Machine-learning estimates, not calculations

estimated HSE06 hybrid DFT gives Lu on Al's site next to interstitial Cu in α-Al2O3 (R-3c) (remark: shallow levels aren't counted) a transition level above valence band (+2/+1) of 2.73 eV.
ML-estimated HSE06 hybrid DFT gives a P–Mn defect pair (P(Hf)–Mn(Hf)) in baddeleyite-type HfO2 (remark: shallow levels aren't counted) a transition level above valence band (-1/-3) of 4.48 eV.
ML-estimated HSE06 hybrid DFT predicts that a Cl–Al defect pair (Cl(C)–Al(Si)) in 4H-SiC (remark: shallow levels aren't counted) has a transition level above valence band (-1/-2) of 3.14 eV.
estimated HSE06 hybrid DFT predicts that a Na–C defect pair (Na(Si)–C(O)) in alpha-quartz SiO2 (remark: shallow levels aren't counted) has a transition level above valence band (-3/-5) of 7.26 eV.
estimated HSE06 hybrid DFT gives a W–As defect pair (W(Ga)–As(Ga)) in monoclinic InGaZnO4 (P2/m) (ordered alloy) (remark: shallow levels aren't counted) a transition level above valence band (+4/+3) of 1.83 eV.
surrogate HSE06 hybrid DFT gives As on Si's site next to O on Si's site in diamond cubic Si (Fd-3m) (remark: shallow levels aren't counted) a transition level above valence band (0/-1) of 1 eV.
ML-HSE06 hybrid DFT gives a vacancy–La defect pair (V(Hf)–La(Zr)) in monoclinic ordered Hf0.5Zr0.5O2 (Pc) (ordered alloy) (remark: shallow levels aren't counted) a transition level above valence band (-2/-3) of 1.96 eV.
surrogate HSE06 hybrid DFT predicts that a Li–As defect pair (Li(Ce)–As(O)) in fluorite CeO2 (remark: shallow levels aren't counted) has a transition level above valence band (+2/0) of 2.13 eV.
estimated HSE06 hybrid DFT gives a S–In defect pair (S(As)–In(B)) in cubic BAs (remark: shallow levels aren't counted) a transition level above valence band (+1/-1) of 1.61 eV.
ML-predicted HSE06 hybrid DFT gives a Sn–Se defect pair (Sn(C)–Se(C)) in diamond (C) (remark: shallow levels aren't counted) a transition level above valence band (+2/+1) of 2.3 eV.
ML-predicted HSE06 hybrid DFT gives Cl on O's site next to Si on Cu's site in Cu2O (Pn-3m) (remark: shallow levels aren't counted) a transition level above valence band (+1/0) of 0.42 eV.
ML-estimated HSE06 hybrid DFT gives a H–Ti defect pair (H(i)–Ti(Al)) in w-AlN (remark: shallow levels aren't counted) a transition level above valence band (0/-1) of 4.36 eV.